Estimates, from a fitted model

Columns: ML-estimated average volume per atom [Å³]; ML-estimated bulk modulus [GPa]; ML-estimated indentation hardness [GPa]
CF3 = 13.2 6.6 1.2
Ca2Ni3F10 = 12.4 84 3.0
K2AlZnIr2F13 = 13.4 56 3.8
TaPCl8O = 27 9.5 1.2
Bi2O9S3 = 14.6 28.9 2.4
LaInSe3 (Pnma) = 26 62 2.1
KMn4NaO11Sr = 11.8 115 8
Rb2Ba3YbIr2O12 = 16.2 78 5.6
V0.08Ta0.92Al3 (I4/mmm) = 15.7 132 3.7
Tb2Ge4AuO6 = 15.4 106 6.3
Cs2FeO2 (Ibam) = 24 30.3 1.9
La10RuAl3 = 31 39.4 2.0
Fe2H7WC3NCl6 (P2_1/c) = 15.4 16.5 2.0
HoRhO3 = 11.3 200 13
SrMnSi = 24 49.0 3.8
Cs3Ta2AsSe11 = 31 16.5 1.2